Approximate values: calculated results with some random noise added.

Approximate r²SCAN mean segregation energy ΔE$_{seg}$ per point defect for the Σ9(114) W GB interstitially co-doped with H (position 1) and C (position 3): about -1.68 eV.
In the approximate HSE06 description of a Si-vacancy complex in diamond-cubic Ge (Fd$\bar{3}$m, cubic), the binding energy (> 0 is attractive) for neutral defects is -0.7 eV.
For the E$_{v}$(film) - E$_{v}$(substrate) of Pmn21 Cu2CdSiSe4(010) on P63mc CdS(10-10), approximate r2SCAN+rVV10 with HSE06 band edges yields 0.56 eV.
For P on S's site next to a vacancy of Mo in 2H-MoS2 (P63/mmc) (remark: P_S–v_Mo(-1) can rearrange into a lower defect; P_S–v_Mo can rearrange into a lower defect), the transition level ε(1-/2-) measured from the VBM expected from approximate r²SCAN is about 1.18 eV.
With exchange and correlation described by approximate HSE06 + SOC, the E$_{v}$(first layer) - E$_{v}$(second layer) for the gallium nitride/Al$_{0.75}$In$_{0.25}$N interface, (0001) orientation, at the in-plane lattice constant of ZnO (remark: this method failed a lab check: barrier for holes) is 0.2 eV.
This section concerns Sc migration by the vacancy mechanism in HfO2 (P21/c, monoclinic, on Hf's site, paired with a vacancy of Hf, charge -5) (remark: The guest and the vacancy have formal charges of one sign, so they may repel, and be kept together only by the definition), whose highest transition state energy for dopant hopping in approximate r²SCAN is about 2.62 eV.
This section concerns a bilayer with magnesium bromide on top of MoSTe (remark: this method failed a lab check: barrier for holes), whose E$_{v}$(bottom layer) - E$_{v}$(top layer) in approximate r2SCAN+rVV10 with HSE06 band edges is about 3.0 eV.
The entry for Sr on the Hf site neighboring N on the O site in HfO$_{2}$ (Pca2$_{1}$, orthorhombic) records the approximate PBE0 transition level ε(1-/2-) measured from the VBM as 3.10 eV.
The table lists the approximate r2SCAN+rVV10 with HSE06 band edges E$_{v}$(film) - E$_{v}$(substrate) for hexagonal boron nitride (0001)/trigonal thulium oxysulfide (0001) (remark: 4f levels left out) as about -0.6 eV.
What does approximate r2SCAN with HSE06 band edges give for the Φ$_{Bn}$ of Er2Pt on GaSb(110) (remark: this method failed its lab check; 4f levels left out)? -0.1 eV.
Our approximate r²SCAN estimate of the 3D migration energy barrier E$_{m}$ for La migration by the vacancy mechanism in Y2O3 (Ia-3, bixbyite, on Y's site, paired with a vacancy of Y, charge -3) is 2.8 eV.
What does approximate r2SCAN+rVV10 with HSE06 band edges give for the E$_{c}$(film) - E$_{c}$(substrate) of Fd-3m Y2Ti2O7(110) on Fm-3m GeTe(110)? 0.44 eV.
System: orthorhombic tin tungstate (010)/tetragonal silver aluminum telluride (101); functional: approximate r2SCAN+rVV10 with HSE06 band edges; E$_{c}$(film) - E$_{c}$(substrate): -1.16 eV.
The value we adopt for the approximate r2SCAN+rVV10 with HSE06 band edges E$_{c}$(top layer) - E$_{c}$(bottom layer) of a bilayer with WSSe on top of molybdenum disulfide is 0.76 eV.
In the approximate HSE06 description of substitutional Sb on the N site at the AlN/GaN(0001) interface (impurity sheet density 2.85×10¹⁴ cm⁻²), the energy difference ΔE when replacing N in the fourth GaN atomic layer, measured from the main interface site is 0.06 eV.
Turning to rhombohedral gallium oxide (0001)/hexagonal cadmium sulfide (0001)A, the approximate r2SCAN+rVV10 with HSE06 band edges E$_{c}$(film) - E$_{c}$(substrate) amounts to about 1.25 eV.
